Learned estimates of DFT results for possibly hypothetical materials:

## Li2Al4CuAuS8 (#70)
ML-r²SCAN results
largest gap in the vibrational density of states (VDOS): 16 1/cm

## Li3LaO3 (#198)
ML-r²SCAN results
maximum thickness-mode electromechanical coupling coefficient k_t²: 0.89 %

## Ba2In2Ga4S11 (P1)
ML-r²SCAN+SOC results
SOC-induced valence-band spin splitting: 1.46 meV

## Ti3NbC2(011) slab (#74)
ML-r²SCAN results
average surface stress (fxx + fyy)/2 (positive in tension): 1.27 N/m

## NaGeTe2 (#166)
ML-r²SCAN+rVV10 results
volume-normalized absorption cross section of a small nanosphere in water (700–1350 nm): 5.45 μm²/μm³

## Ca5Ga6O14(001) slab (#14), from the bulk band edges
ML-r²SCAN results
electron affinity: 2.44 eV

## lithium oxide (111) (Fm-3m)/4H silicon carbide (0001)A interface
ML-r²SCAN+rVV10 results
dipole potential step across the interface: -3.42 eV

## LiCo2AsPPd (P-3m1)
ML-r²SCAN results
Im ε_inter at ħω = 3 eV: 9.8

## CsCu6SiSe3S4 (R32)
ML-r²SCAN results
density of states at the Fermi energy: 0.554 per eV per atom

## Au3AsS3 (R3c)
ML-r²SCAN results
double refraction: 0.064

## Zr3SnN2 (#194)
ML-r²SCAN results
CIELAB lightness L*: 84.6

## BeGeSb2(101) slab (#140)
ML-r²SCAN+rVV10 results
average surface stress (fxx + fyy)/2 (positive in tension): 1.26 N/m